crystal & symmetry & theory & ρ(300 K) [μΩ-cm] \\
\hline
Zn3In3Pd3Pt13 & P-6m2 & ML-r2SCAN meta-GGA & 23.8 \\
NaGaGe & P4/nmm & ML-r2SCAN meta-GGA & 64 \\
LuRu2Si2 & I4/mmm & ML-DFT (PBEsol) & 15.0 \\
orthorhombic SmGaAs2 & C2221, orthorhombic & ML-r2SCAN meta-GGA & 49 \\